Surrogate-model predictions

Formula; Space group; System; Functional; Result
monoclinic HfO2; P2_1/c, monoclinic; Y–Na defect pair (Y_Hf–Na_Hf); ML-HSE06; association energy (energy released on pairing) for Fermi level at the host's own trapped hole's level 0.5 eV
4H-SiC; P63mc; Ge on Si's site next to Zn on C's site; estimated HSE06; association energy (energy released on pairing) for Ge_Si^0 + Zn_C^0 ⇌ (Ge_Si-Zn_C)^0 0.19 eV